Predictions of a model fitted to DFT for possibly hypothetical materials (not calculations)

ML-r2SCAN+rVV10 with HSE06 band edges run on I41/amd Mo2N(101) on F-43m AlSb(110) (remark: this method failed a lab check) finished: n-type SBH = 0.98 eV
ML-r2SCAN+rVV10 with HSE06 band edges run on body-centered tetragonal In(110) deposited on cubic BaSe(100) (remark: this method failed a lab check) finished: n-type SBH = 0.79 eV
ML-r2SCAN+rVV10 with HSE06 band edges run on cubic YH2(111) deposited on tetragonal CdZnTe2(001) [zincblende (100)] (remark: this method failed a lab check) finished: n-type SBH = 0.32 eV
ML-r2SCAN+rVV10 with HSE06 band edges run on C49 ZrSi2(010) deposited on hexagonal In2Se3(10-10) (remark: this method failed a lab check) finished: n-type SBH = 0.39 eV
ML-r2SCAN+rVV10 with HSE06 band edges run on rutile RuO2(110) deposited on rhombohedral CaGa2As2(10-14) (remark: this method failed a lab check) finished: n-type SBH = 0.91 eV
ML-r2SCAN+rVV10 with HSE06 band edges run on Pm-3m NdCd(110) on P42/nmc ZrO2(001) (remark: this method failed a lab check; 4f levels left out) finished: n-type SBH = 0.82 eV
ML-r2SCAN+rVV10 with HSE06 band edges run on orthorhombic Cr3C2(001) deposited on γ-Sr2GeSe4(100) (remark: this method failed a lab check) finished: n-type SBH = 0.53 eV
ML-r2SCAN+rVV10 with HSE06 band edges run on cubic TiC(100) deposited on tetragonal CaO2(001) (remark: this method failed a lab check) finished: n-type SBH = 3.62 eV
ML-r2SCAN+rVV10 with HSE06 band edges run on hexagonal Ti(10-11) deposited on rhombohedral CdCN2(01-12) (remark: this method failed a lab check) finished: n-type SBH = 1.46 eV
ML-r2SCAN+rVV10 with HSE06 band edges run on bcc V(110) deposited on benitoite-type BaTiSi3O9(0001) (remark: this method failed a lab check) finished: n-type SBH = 1.07 eV
ML-r2SCAN+rVV10 with HSE06 band edges run on fcc Au(100) deposited on cubic Li2Se(111), lattice match 2 (remark: this method failed a lab check) finished: n-type SBH = 2.06 eV
ML-r2SCAN+rVV10 with HSE06 band edges run on hexagonal ScB2(0001) deposited on hexagonal MoTe2(0001) (remark: this method failed a lab check) finished: n-type SBH = 0.41 eV
ML-r2SCAN+rVV10 with HSE06 band edges run on hexagonal Ta2GaC(0001) deposited on cubic BaF2(111) (remark: this method failed a lab check) finished: n-type SBH = 2.19 eV
ML-r2SCAN+rVV10 with HSE06 band edges run on tetragonal TiH2(101) deposited on cubic CaSe(100), lattice match 2 (remark: this method failed a lab check) finished: n-type SBH = 0.92 eV
ML-r2SCAN+rVV10 with HSE06 band edges run on cubic CoSi2(110) deposited on spinel MgIn2S4(100) (remark: this method failed a lab check) finished: n-type SBH = 0.40 eV
ML-r2SCAN+rVV10 with HSE06 band edges run on I4/mmm ZrH2(101) on F-43m CdSe(110), fit 2 (remark: this method failed a lab check) finished: n-type SBH = -0.32 eV
ML-r2SCAN+rVV10 with HSE06 band edges run on P6/mmm LaZn5(0001) on R3m ZrCl2(0001) (remark: this method failed a lab check) finished: n-type SBH = 0.75 eV
ML-r2SCAN+rVV10 with HSE06 band edges run on R3m NiS(02-21) on Fm-3m Li2O(111) (remark: this method failed a lab check) finished: n-type SBH = 5.21 eV
ML-r2SCAN+rVV10 with HSE06 band edges run on cubic YP(100) deposited on cubic SrTiO3(100) (remark: this method failed a lab check) finished: n-type SBH = 0.32 eV
ML-r2SCAN+rVV10 with HSE06 band edges run on orthorhombic Ti9Se2(010) deposited on trigonal La2O2S(0001) (remark: this method failed a lab check) finished: n-type SBH = 0.75 eV
ML-r2SCAN+rVV10 with HSE06 band edges run on hexagonal Ta2GaC(0001) deposited on rhombohedral RhF3(01-12) (remark: this method failed a lab check) finished: n-type SBH = 1.59 eV
ML-r2SCAN+rVV10 with HSE06 band edges run on rhombohedral Bi(01-12) deposited on cubic BAs(111)B (remark: this method failed a lab check) finished: n-type SBH = 1.58 eV
ML-r2SCAN+rVV10 with HSE06 band edges run on hexagonal Cd(10-10) deposited on tetragonal Na2HgO2(001) (remark: this method failed a lab check) finished: n-type SBH = 0.86 eV
ML-r2SCAN+rVV10 with HSE06 band edges run on L10 MnPt(101) deposited on α-Nd2S3(101), lattice match 2 (remark: this method failed a lab check; 4f levels left out) finished: n-type SBH = 0.05 eV